Estimated by a model fitted to DFT

3C-SiC, Ni on the Si site paired with a Si vacancy in charge state +2 | ML-estimated r2SCAN | rate-limiting migration barrier: 5.68 eV